Throughout this document, values are a machine-learned model's estimates of what the named functional would produce, not calculations or measurements. Some random noise has been added.

Here the capture energy (drop in energy on adding one neutral interstitial to the neutral cluster) for the P2V complex in Si-I with the Ni_i defect attached is given by ML-predicted hybrid DFT (HSE06) as 3.6 eV.
The ML-predicted DFT (r2SCAN) number for the segregation energy (minimum dopant energy over interface sites minus its energy within the semiconductor) of indium at a site normally held by Ge at the TiSi (FeB type)/Ge(110) interface (remark: an idealized interface) is -0.8 eV.
Going by ML-predicted hybrid DFT (HSE06), the pairing energy (neutral pair from neutral constituents, energy released on pairing) for zirconium incorporated on the silicon sublattice paired with tantalum at an interstitial site in 4H-carborundum should be about 0.8 eV.
For a film of Ir(111) on BaO-terminated cubic perovskite-type BaSnO$_{3}$(001) with carbon at 0.12 monolayer coverage at the interface (remark: this method failed a lab check: a work of adhesion's change between two substrates), ML-predicted r2SCAN+rVV10 gives the relaxed work of adhesion as 1.2 J m-2.
